Compound, Space group, System, Theory, Remark, (0/-) charge transition level above the VBM [eV]
monoclinic InAgTeS, No. 9, vacant silver site, ML-HSE06, further charges may be stable, 0.03
rhombohedral GeSb2Te4, No. 160, tin substitutional on antimony, ML-r2SCAN+rVV10 with HSE06 band edges, further charges may be stable, 0.00